Estimates, from a fitted model

For each compound: ML-estimated Young's modulus [gigapascals]; ML-estimated mean atomic volume [Å³/atom]; ML-estimated thermal conductivity [W/(m K)]
CPtTa2 = 300 13.8 20.8
Hf0.9Rh0.1B2O5 = 290 9.1 7.4
TlNb3Al = 200 18.3 15.4
CoB2 = 340 7.5 40.4
CCr2Pb (P6_3/mmc, #194) = 140 13.7 13.1
aluminum molybdate = 79 14.8 4.64
BaGa4Rh = 90 21 17.6
GdTi2 = 78 22 9.8
Pt0.28Ir0.72 = 420 14.4 96
AsCrSe4 = 43 23 2.11
Nb2Sc = 75 19.8 17.4
Ag16Mn6Si7 = 110 16.1 16.1
AsMg (Pbca, #61) = 77 22 2.31
H4N5Nb6O = 280 9.5 16.7
BInO4Zn = 160 10.7 7.5
HoFe0.17Cr0.83S3 = 110 18.8 1.57
Zr3Si2Ge3C2 = 220 15.6 20.4
C3Ce2Re5 = 230 14.7 11.0
Gd1.95Y0.05Al3.05O3 = 150 15.6 15.1
Ga0.25Cu2Ge0.75Se3 = 62 22 1.70
Fe13Mg126 = 63 22 23.4
Co2MoSi4 = 260 13.0 27.2
La0.9Gd0.1Ho2NbO7 = 190 13.7 0.88
Co1.9Cr0.1FeGe = 200 11.8 42.2